Neural-network predictions (not simulated directly):

NbSc7C8 (Fm-3m, #225), neutral vacancy on the Sc sublattice, in the scandium-rich limit; ML-r2SCAN meta-GGA; defect formation enthalpy ΔHf: 5.03 eV
I4/mcm Fe2B(101) deposited on R-3m KHoS2(10-14); ML-r²SCAN+rVV10 (remark: this method failed a lab check); interfacial work of separation: 1.26 J/m2
C3H8ClNO2 (P21/c, #14), (010) face; ML-r²SCAN+rVV10; specific surface energy: 0.20 J/m2
AlPS4 (P-42c, #112), H interstitial, growth conditions giving the lowest defect formation energy; ML-r²SCAN+rVV10 with HSE06 band edges (remark: further charges may be stable); formation energy (EF = Eg/2): 1.79 eV
CdMgS (Cd content 43.75%)/Cd0.3125Mg0.6875S0.3125Se0.6875 heterostructure, strained to InP (001); ML-HSE06+SOC (remark: this method failed a lab check); valence-band offset (Cd0.4375Mg0.5625S minus Cd0.3125Mg0.6875S0.3125Se0.6875): -0.33 eV
Ni11Cr4Gd3Cs3O32 (P-1, #2), (-121) face; ML-r²SCAN+U; specific surface energy: 0.78 J/m2
Ti3Sc2Si4 (P21/c, #14); ML-r2SCAN meta-GGA; enthalpy of formation: -0.86 eV atom⁻¹
Fe2IrAl2 (I4/mmm), (211) surface; ML-r2SCAN meta-GGA; specific surface energy: 2.29 J/m2
CuCaLiS2 (P3m1, #156), (0001) face; ML-r²SCAN+rVV10; specific surface energy: 0.56 J/m2
Pt2NiLa2 (I4, #79); ML-r2SCAN meta-GGA; bulk modulus: 94 GPa
BiAl0.25Sc0.75O3/LaScO3 heterostructure, strained to PbSn0.75Ti0.25O3 (001); an ML model of a dielectric-dependent hybrid+SOC (remark: this method failed a lab check); valence-band offset (BiAl0.25Sc0.75O3 minus LaScO3): 0.81 eV
ZnNb2TiC3 (P63/mmc, #194); ML-r2SCAN meta-GGA; ħω_p: 2.48 eV
YLi2KP2 (P-3m1, #164), V(Li) migration, ion charge: 2, path: the easiest; ML-r²SCAN on a learned potential's paths; E_mig: 0.82 eV
TaYO4 (C2/c, #15), T = 300 K; ML-r2SCAN meta-GGA; kL (no isotope scattering): 5.8 W/(m K)
Co11Zn6B5 (Pmm2); ML-r2SCAN meta-GGA; ħω_p: 2.46 eV
crystalline La deposited on ZrO2; ML-r2SCAN meta-GGA (remark: a learned potential made the glass); rigid work of separation: 4.03 J/m2